Machine-learning estimates for possibly hypothetical materials (not simulated directly):

* Ba9Sb2Te6 (space group P-31m): ML-r²SCAN + SOC spin-orbit-induced spin splitting in the valence band 0.00 meV
* Mn<sub>2</sub>Zn<sub>4</sub>Na<sub>2</sub>Si<sub>4</sub>O<sub>15</sub> (space group Imm2), temperature: 300 K: ML-r²SCAN+U lattice thermal conductivity at a crystallite size of 100 nm 1.79 W/m·K